Surrogate-model predictions

At the ML-predicted r2SCAN level, vacancy-assisted diffusion of substitutional Ti on Zn sites in ZnO (P63mc, No. 186) (wurtzite, neutral charge state) shows a migration barrier of 1.56 eV.
According to ML-HSE06, interstitial Cd (Cd_{i}) diffusion in BN (P63/mmc, No. 194) (hexagonal, neutral charge state) has a migration barrier of 0.09 eV.
According to ML-estimated r2SCAN, interstitial Ge (Ge_{i}) diffusion in ZnSe (F-43m, No. 216) (zinc-blende, 2+ charge state) has a migration barrier of 0.81 eV.
At the ML-HSE06 level, vacancy-assisted diffusion of substitutional S on O sites in Sc2O3 (Ia-3, No. 206) (bixbyite, 2+ charge state) shows a migration barrier of 1.91 eV.
According to estimated r2SCAN, O migration by the interstitial mechanism in GaAs (F-43m) (zinc-blende, charge -2) has a migration barrier of 1.83 eV.
At the ML-estimated r2SCAN level, interstitial N (N_{i}) diffusion in GeO2 (P3121, No. 152) (α-quartz, neutral charge state) shows a migration barrier of 1.34 eV.
According to surrogate r2SCAN, interstitial S (S_{i}) diffusion in ZrO2 (P21/c, No. 14) (monoclinic, neutral charge state) has a migration barrier of 1.76 eV.
At the surrogate HSE06 level, interstitial vanadium diffusion in TiO2 (I41/amd, No. 141) (anatase, 3+ charge state) shows a migration barrier of 1.24 eV.
At the ML-estimated r2SCAN level, I migration by the vacancy mechanism in Al2O3 (R-3c) (corundum, on O's site, paired with a vacancy of O, charge +3) shows a migration barrier of 2.88 eV.
At the ML-HSE06 level, interstitial Pd (Pd_{i}) diffusion in HfO2 (P21/c, No. 14) (monoclinic, 1+ charge state) shows a migration barrier of 2.86 eV.
At the ML-estimated r2SCAN level, Br migration by the interstitial mechanism in SnO (P4/nmm) (tetragonal, charge +3) shows a migration barrier of 0.99 eV.
According to ML-predicted r2SCAN, Se migration by the vacancy mechanism in NiSi (Pnma) (orthorhombic, on Ni's site, paired with a vacancy of Ni) has a migration barrier of 2.34 eV.
According to estimated HSE06, interstitial Pd (Pd_{i}) diffusion in BAs (F-43m, No. 216) (zinc-blende, neutral charge state) has a migration barrier of 0.99 eV.
At the ML-estimated HSE06 level, interstitial As (As_{i}) diffusion in La2O3 (P-3m1, No. 164) (hexagonal, 1+ charge state) shows a migration barrier of 1.05 eV.
At the ML-estimated r2SCAN level, Nb migration by the vacancy mechanism in SiC (F-43m) (3C, on Si's site, paired with a vacancy of Si, charge +2) shows a migration barrier of 5.82 eV.